# Estimates from a network trained on simulations

ML-DFT-r2SCAN predicts that SrCaIn4Bi4Ir4 (P42/mnm) has a C_abs/V of a small sphere in water (400–700 nm) of 14.3 μm²/μm³.

ML-DFT-r2SCAN predicts that tetragonal LiMn4Ir2Pt5 intermetallic (P4mm) has a C_abs/V of a small sphere in water (400–700 nm) of 11.1 μm²/μm³.

ML-DFT-r2SCAN predicts that orthorhombic Ti2Ru3O10 (titanium ruthenium oxide) (Cmmm) has a C_abs/V of a small sphere in water (400–700 nm) of 11.7 μm²/μm³.

ML-DFT-r2SCAN predicts that monoclinic La5Si2Sn3Rh2 (C2/m) has a C_abs/V of a small sphere in water (400–700 nm) of 15.5 μm²/μm³.

ML-DFT-r2SCAN predicts that Ta24In6NiPd (Fmmm) has a C_abs/V of a small sphere in water (400–700 nm) of 12.8 μm²/μm³.

ML-DFT-r2SCAN gives cubic ZnAl7 intermetallic (Fm-3m) a C_abs/V of a small sphere in water (400–700 nm) of 3.03 μm²/μm³.

ML-DFT-r2SCAN predicts that TiAlNi2Ir2Pt2 (Pmmm) has a C_abs/V of a small sphere in water (400–700 nm) of 9.0 μm²/μm³.

ML-DFT-r2SCAN gives tetragonal Hf5NbCo4 intermetallic (P4/mmm) a C_abs/V of a small sphere in water (400–700 nm) of 12.4 μm²/μm³.

ML-DFT-r2SCAN predicts that Zr4Ag3Pd (Pm) has a C_abs/V of a small sphere in water (400–700 nm) of 18.3 μm²/μm³.

ML-DFT-r2SCAN gives monoclinic Y8Hf2Mg4NbC3 (Pm) a C_abs/V of a small sphere in water (400–700 nm) of 21.8 μm²/μm³.

ML-DFT-r2SCAN predicts that Mg3Si2AgIn3 (P-62m) has a C_abs/V of a small sphere in water (400–700 nm) of 8.06 μm²/μm³.

ML-DFT-r2SCAN predicts that YCoPd6 (P4/mmm) has a C_abs/V of a small sphere in water (400–700 nm) of 13.4 μm²/μm³.

ML-DFT-r2SCAN gives tetragonal TcFe4Al8 intermetallic (I4/mmm) a C_abs/V of a small sphere in water (400–700 nm) of 14.4 μm²/μm³.

ML-DFT-r2SCAN predicts that rhombohedral Nb3Mo4 intermetallic (R-3) has a C_abs/V of a small sphere in water (400–700 nm) of 10.7 μm²/μm³.

ML-DFT-r2SCAN gives tetragonal GePtAu2 (I422) a C_abs/V of a small sphere in water (400–700 nm) of 13.6 μm²/μm³.

ML-DFT-r2SCAN predicts that tetragonal ErAsSn (I4/mmm) has a C_abs/V of a small sphere in water (400–700 nm) of 14.6 μm²/μm³.

ML-DFT-r2SCAN predicts that tetragonal SrAg4In15 intermetallic (P4/mmm) has a C_abs/V of a small sphere in water (400–700 nm) of 6.79 μm²/μm³.

ML-DFT-r2SCAN gives InPd2Au6 (P42/mnm) a C_abs/V of a small sphere in water (400–700 nm) of 25.7 μm²/μm³.

ML-DFT-r2SCAN gives orthorhombic LaPtZn intermetallic (Pnma) a C_abs/V of a small sphere in water (400–700 nm) of 18.4 μm²/μm³.

ML-DFT-r2SCAN predicts that Zr3CrAg6GeO9 (P-6) has a C_abs/V of a small sphere in water (400–700 nm) of 13.7 μm²/μm³.

ML-DFT-r2SCAN gives cubic ZrRhPdGa intermetallic (F-43m) a C_abs/V of a small sphere in water (400–700 nm) of 11.4 μm²/μm³.

ML-r²SCAN+rVV10 predicts that tetragonal Sc4RuTe5 (scandium ruthenium telluride) (I4/m) has a C_abs/V of a small sphere in water (400–700 nm) of 10.9 μm²/μm³.

ML-DFT-r2SCAN predicts that Ti2WGe2 (P4/mbm) has a C_abs/V of a small sphere in water (400–700 nm) of 12.6 μm²/μm³.

ML-DFT-r2SCAN predicts that monoclinic Ca3La2ZrAs6 (calcium lanthanum zirconium arsenide) (C2/m) has a C_abs/V of a small sphere in water (400–700 nm) of 17.1 μm²/μm³.

ML-r²SCAN+rVV10 gives monoclinic NiCu2GeP4 (Cm) a C_abs/V of a small sphere in water (400–700 nm) of 13.3 μm²/μm³.

ML-DFT-r2SCAN gives hexagonal V4PtGeC2 (P-6m2) a C_abs/V of a small sphere in water (400–700 nm) of 13.8 μm²/μm³.

ML-DFT-r2SCAN gives Hf2TiPd4P4 (Pm) a C_abs/V of a small sphere in water (400–700 nm) of 12.3 μm²/μm³.

ML-r²SCAN+rVV10 predicts that orthorhombic In3BiTe2 (indium bismuth telluride) (Immm) has a C_abs/V of a small sphere in water (400–700 nm) of 11.8 μm²/μm³.

ML-DFT-r2SCAN predicts that tetragonal Y5GaAl2 intermetallic (I4/mcm) has a C_abs/V of a small sphere in water (400–700 nm) of 25.5 μm²/μm³.

ML-DFT-r2SCAN gives Pd3Ag2S (P-4m2) a C_abs/V of a small sphere in water (400–700 nm) of 18.0 μm²/μm³.

ML-DFT-r2SCAN predicts that hexagonal ScHfNi4Ga2 intermetallic (P-6m2) has a C_abs/V of a small sphere in water (400–700 nm) of 17.2 μm²/μm³.

ML-r²SCAN+rVV10 predicts that rhombohedral Rb2Ti4Al3N3 (rubidium titanium aluminum nitride) (R3m) has a C_abs/V of a small sphere in water (400–700 nm) of 18.0 μm²/μm³.